# Neural-network predictions for possibly hypothetical materials (not first-principles results)

Formula; Space group; Functional; Remark; Result
AlHf2Si3; Amm2, No. 38; ML-DFT (r2SCAN); -; ΔHf -0.6 eV/atom
bilayer NiSO3(H2O); -; ML-r2SCAN+rVV10; this method failed a lab check; W_sep 0.47 J m⁻²
amorphous Si20H24N36C20 at 2.342 g/cm³; -; ML-DFT (r2SCAN); a learned potential made the glass; total dielectric constant (electronic + ionic) 6.4
Ti3IrO8; P2/m; ML-DFT (r2SCAN); -; ΔHf -2.7 eV/atom
In2Sb4SnZn (211); I-4, No. 82; ML-r2SCAN+rVV10; -; E_vac − E_VBM 4.7 eV
SrTa13 (110); Fm-3c, No. 226; ML-DFT (r2SCAN); -; workfunction 3.7 eV
HfSe6Ti2 (310); Pbcn, No. 60; ML-r2SCAN+rVV10; -; E_vac − E_VBM 5.8 eV
Bi3Gd5La2O15; P2/m, No. 10; ML-hybrid DFT (HSE06); -; estimated VBM–CBM gap 3.1 eV